Calculated results with some random noise added

Calculations on a H interstitial beside Ta replacing a Hf atom in HfZrO4 [Pc] (an ordered alloy) with approximate HSE06 (remark: some electrons of Ta_Hf–H_i(-5) may be the host's own; Ta_Hf–H_i(-5) may not be converged; some electrons of Ta_Hf–H_i(-6) may be the host's own; Ta_Hf–H_i(-6) may not be converged; the host may rearrange around Ta_Hf–H_i(-6)) yield an energy of the -5/-6 transition above the valence band top of 5.63 eV.
With approximate HSE06, we obtain for the nearest-neighbour pair of a vacancy left by a missing Zn atom and the In-on-Zn substitution in wurtzite ZnO [P63mc] a charge-conserving binding energy for In_Zn(+1) + v_Zn(-2) → In_Zn–v_Zn(-1) of 0.64 eV.
With approximate r2SCAN, we obtain for migration of interstitial oxygen in BN [P63/mmc] (hexagonal, charge -2) a long-range migration barrier (within the (0 0 1) plane) of 0.56 eV.
Calculations on the Na_Cu-Zn_Cu complex in cuprite Cu2O with approximate HSE06 yield a 0/-1 level relative to the VBM of 1.75 eV.
With approximate HSE06, we obtain for C on the N site paired with a vacancy on the N site in β-Si3N4 a complex binding energy for total charge -3 of -0.84 eV.
With approximate HSE06, we obtain for bismuth at a silicon site in silicon a transition level above valence band (+1/0) of 1.66 eV.
With approximate HSE06, we obtain for the 1NN complex of Zn on the Ga sublattice with a single Li atom replacing Ga in β-Ga2O3 [C2/m] an association energy for Li_Ga(-1) + Zn_Ga(-1) → Li_Ga–Zn_Ga(-2) of -0.04 eV.
With approximate HSE06, we obtain for the 1NN complex of one Mg atom in place of a host Al atom with Ge substituting for Al in α-Al2O3 a binding energy of the -2 complex of -0.22 eV.
Calculations on a single H interstitial paired with Ti on the Hf sublattice at nearest-neighbour distance in monoclinic HfO2 with approximate HSE06 yield a ε(-2/-3) − E_V of 5.31 eV.
With approximate HSE06, we obtain for the Ge-on-Si substitution and an interstitial O atom on neighbouring sites in alpha-quartz SiO2 a location of ε(0/-1) above the valence band edge of 3.5 eV.
Calculations on the +2 state of Mo_int in Sc2O3 (bixbyite, unpaired electrons: 2) with approximate HSE06 yield a migration barrier (in all three dimensions) of 2.56 eV.
Calculations on Si on Ga's site next to Sn on Ga's site in hexagonal GaN with approximate HSE06 yield a pair binding energy for a Fermi level at the valence band's top of 0.15 eV.
Calculations on Sr at a site normally held by La and Al occupying one La site side by side in hexagonal La2O3 with approximate HSE06 yield a ε(0/-1) − E_V of 0.35 eV.
With approximate HSE06, we obtain for Mg on the Si sublattice paired with the P-on-Si substitution at nearest-neighbour distance in 4H-SiC a 0/-1 level below the conduction band minimum of 2.99 eV.
With approximate HSE06, we obtain for Ga on Ti's site in rutile TiO2 (remark: sensitive to the host's soft mode) a ε(+1/0) − E_V of -0.01 eV.
Calculations on the nearest-neighbour configuration of Ge substituting for Al and substitutional Sc on the Al site in wurtzite AlN with approximate HSE06 (remark: some electrons of Ge_Al–Sc_Al(-2) may be the host's own) yield a binding energy at E_F = the conduction band's bottom of 0.28 eV.